Surrogate-model predictions for known or invented materials:

crystal & symmetry & case & theory & remark & result \\
\hline
Ru(0001) on LiYF4(101) (scheelite structure) & - & - & ML-r²SCAN+rVV10 with HSE06 band edges & - & φ$_{Bn}$ 4.27 eV \\
Sc$_{2}$CuSn$_{6}$ & Cmmm & (010) surface plane & ML-RPBE & - & RPBE-calculated carbon adsorption energy ΔE_C* 2.98 eV \\
CaSi$_{10}$N$_{14}$ & P3m1 & - & ML-r²SCAN & - & high-frequency relative permittivity 4.21 \\
NiNb$_{8}$PTe$_{8}$ & P2$_{1}$2$_{1}$2 & - & ML-r²SCAN+rVV10 & - & bulk modulus K 60 GPa \\
AgC$_{2}$S$_{2}$O$_{6}$F$_{6}$ (2L) & - & - & ML-r²SCAN+rVV10 & this method failed a lab check & work of adhesion (W$_{ad}$) 0.157 J m⁻² \\
YPdAl$_{3}$ & Pnma & - & ML-r²SCAN & - & ΔE$_{f}$ -0.72 eV per atom \\
Be$_{2}$Al$_{3}$As$_{3}$Te$_{2}$ & R3m & - & ML-r²SCAN & - & clamped-ion permittivity ε$_{∞}$ computed with the r2SCAN functional 7.83 \\
Sr$_{4}$TiBi$_{3}$O$_{12}$ & Imm2 & - & ML-r²SCAN & - & G 63 GPa \\
AgCoZn & Imma & (101) surface plane & ML-r²SCAN & - & specific surface energy 1.34 J m⁻² \\
junction between In$_{0.6875}$Al$_{0.3125}$As$_{0.8125}$P$_{0.1875}$ and AlSb, strained to InP (001) & - & - & ML-HSE06 + SOC & this method failed a lab check & VBM of the first layer relative to the second layer -0.68 eV \\
CuBe$_{8}$Zn$_{6}$PdTe$_{16}$ & Fmm2 & - & ML-r²SCAN & - & ΔE$_{f}$ -0.43 eV per atom \\
Ge–Si–Se glass (6 at.% Ge, 20 at.% Si and 74 at.% Se) & - & - & ML-r²SCAN+D3 & a learned potential made the glass & E$_{form}$ -0.26 eV per atom \\
C12H13ClO & Cc & - & ML-G0W0 with spin-orbit coupling & - & estimated electronic band gap 5.69 eV \\
Ba2CoPdAs4 & Amm2 & - & ML-r²SCAN & - & G 33.2 GPa \\
Ca$_{6}$ZnGe$_{8}$Pd$_{3}$ & P2$_{1}$/m & - & ML-r²SCAN & - & ΔE$_{f}$ -0.69 eV per atom \\
Au$_{2}$Bi/Ge (111) stack & - & - & ML-r²SCAN & - & interfacial energy γ 0.31 J m⁻² \\
lithium metaarsenate & R-3 & - & ML-r²SCAN & without LO-TO splitting & highest-frequency Γ mode without LO–TO splitting 728 1/cm \\
GaAlSb$_{2}$ & I-42d & Si replacing Al & ML-DD-RSH-CAM & further charges may be stable & E(+1/0) - E$_{VBM}$ 1.42 eV \\
a-HfSiO$_{4}$–largely disordered Al$_{3}$Lu interface & - & - & ML-r²SCAN & a learned potential made the glass; this method failed a lab check & effective workfunction Φ$_{eff}$ 3.78 eV \\
Rb$_{3}$La$_{4}$Mo$_{5}$O$_{19}$ & C2 & - & ML-r²SCAN & - & estimated electronic band gap 0.04 eV \\
Fe$_{5}$Au$_{2}$B$_{2}$ & Cmce & (010) surface plane & ML-r²SCAN & - & specific surface energy 1.31 J m⁻² \\
CoAl (110) coating on C-terminated MoC (0001) & - & - & ML-r²SCAN+rVV10 & this method failed a lab check & separation work 5.73 J m⁻² \\
scheelite GeHfO$_{4}$ & - & (101) surface plane & ML-r²SCAN+U & - & ionization potential (IP) 7.01 eV \\
BaCu2SnS4 & P3121 & Cr on Cu's site & ML-HSE & further charges may be stable & E(+1/0) - E$_{VBM}$ 0.94 eV \\